Task: estimate the ML-r2SCAN result for Mn<sub>4</sub>InGe<sub>3</sub> in No. 146.
Answer: formation energy from the elements 0.0 eV atom⁻¹

Q: What does ML-r2SCAN and r2SCAN+rVV10 give for HgIn<sub>2</sub>Te<sub>4</sub> in No. 111?
A: The high-frequency dielectric constant ε<sub>∞</sub> is 10.

Task: estimate the ML-r2SCAN+rVV10 result for non-crystalline Ge<sub>6</sub>Si<sub>55</sub>As<sub>39</sub> (remark: a learned potential made the glass).
Answer: elastic modulus 70 GPa

Task: estimate the ML-r2SCAN result for the (10-10) surface of Pd2Ga2Sb in P63/mmc.
Answer: work function φ 4.5 eV

Q: What does ML-r2SCAN give for amorphous SiO2/HfO2 with an oxide layer of 50% Al and 50% Sn (remark: a learned potential made the glass; this method failed a lab check; the HfO2 is largely crystalline)?
A: The gate threshold voltage shift is 0.05 V.

Q: What does ML-r2SCAN give for the Mn<sub>17</sub>S<sub>18</sub> (10-11) surface in No. 166?
A: The work function φ is 4.9 eV.

Q: What does ML-HSE06 with spin-orbit coupling give for CaYSn<sub>2</sub>Bi<sub>6</sub> in No. 123?
A: The estimated VBM–CBM gap is 0.0 eV.

Q: What does ML-HSE06 give for a N substitutional on O in HfSb<sub>2</sub>O<sub>7</sub> in No. 15 (remark: further charges may be stable)?
A: The acceptor level (0/-1) above E<sub>v</sub> is 2.3 eV.

Task: estimate the ML-r2SCAN result for the calcium dialuminate (100) surface in No. 62.
Answer: ionization energy 5.6 eV

Q: What does ML-r2SCAN give for SnSi<sub>26</sub>C<sub>27</sub> in No. 148?
A: The static ε<sub>r</sub> is 11.

Q: What does ML-r2SCAN give for BaGe<sub>2</sub>O<sub>4</sub> in No. 33?
A: The incompressibility is 48 GPa.

Task: estimate the ML-r2SCAN+D3 result for non-crystalline Si<sub>20</sub>Sb<sub>80</sub> (remark: a learned potential made the glass).
Answer: formation energy per atom 0.0 eV atom⁻¹

Task: estimate the ML-r2SCAN+rVV10 result for Ag<sub>2</sub>TeSe<sub>4</sub> in No. 14.
Answer: incompressibility 31 GPa

Task: estimate the ML-r2SCAN+rVV10 with HSE06 band edges result for SiO<sub>2</sub>(100) [P4<sub>1</sub>2<sub>1</sub>2] deposited on TiPtGe(110) [F-43m].
Answer: valence band lineup (SiO<sub>2</sub> measured from TiPtGe) -3.8 eV

Task: estimate the ML-r2SCAN with HSE06 band edges result for a Ni-on-Al antisite in normal spinel nickel aluminate (remark: further charges may be stable).
Answer: acceptor level (0/-1) above E<sub>v</sub> 2.0 eV

Task: estimate the ML-r2SCAN result for Al<sub>2</sub>SnS<sub>4</sub>F<sub>2</sub> in No. 62.
Answer: incompressibility 50 GPa